Estimated by a model fitted to DFT

Compound; Method; Remark; W_sep [J/m2]
hexagonal Ti₂GaC(0001) on a trigonal La₂O₃(011̄1) substrate; ML-estimated r2SCAN+rVV10; this method failed a lab check: work of separation; 1.81
cubic CsF(100) on a tetragonal Cu₂ZnSnSe₄(100) substrate; ML-estimated r2SCAN+rVV10; -; 0.24
tetragonal NbPd₃(001) on an orthorhombic PdGe(101) substrate; ML-estimated r2SCAN+rVV10; -; 3.36
cubic KCl(100) on an orthorhombic BaMgF₄(010) substrate; ML-estimated r2SCAN+rVV10; -; 0.29
molybdenum disilicide-structured WSi₂(001) covered by Be(0001); ML-estimated r2SCAN+rVV10; this method has passed no lab check, and failed one on pairs that react; 2.46
P4/mmm CuAu(001) on Fd-3m ZnCr2O4(100); ML-estimated r2SCAN+rVV10; this method failed a lab check: work of separation; 2.29
tetragonal Cs₂HgO₂(101) on a trigonal MgCl₂(0001) substrate; ML-estimated r2SCAN+rVV10; -; 0.13
Fd-3m ZrW2(100) on Pnma MoO3(100); ML-estimated r2SCAN+rVV10; this method failed a lab check: work of separation; 4.23
P63/mmc Er(0001) on P6/mmm ZrB2(0001); ML-estimated r2SCAN+rVV10; -; 4.78
tetragonal Mo₂N(101) on a rhombohedral RbNdSe₂(101̄4) substrate; ML-estimated r2SCAN+rVV10; this method failed a lab check: work of separation; 1.73
Ca(001) on Pd2Si(0001) (Fe2P structure); ML-estimated r2SCAN+rVV10; this method has passed no lab check, and failed one on pairs that react; 2.45
R-3c AlF3(11-20) on Amm2 BaTiO3(010); ML-estimated r2SCAN+rVV10; -; 1.43